Formula & Symmetry & Method & Onset of direct absorption at 10 per μm [eV] \\
\hline
tetragonal AgOSbSe & P4/nmm & ML-r²SCAN shifted to the HSE06 gap & 1.8 \\
Sr2(BiO4)Br & P21/c & ML-r²SCAN shifted to the HSE06 gap & 4.0 \\
trigonal H2I2O2SrYb & P3m1 & ML-r²SCAN shifted to the HSE06 gap & 3.7 \\
trigonal AlInO6W & P321 & ML-r²SCAN shifted to the HSE06 gap + spin-orbit coupling & 4.5 \\